Values estimated by a neural network for known or invented materials (not calculations).

| crystal | space group | theory | remark | result |
|---|---|---|---|---|
| Zn2VN3 | Imm2, orthorhombic | ML-DFT (r2SCAN) | - | electronic contribution to the dielectric constant 8.5 |
| amorphous Hf68Si32 oxynitride with 21% N | - | ML-r2SCAN+rVV10 | a learned potential made the glass | density 7.50 g/cm3 |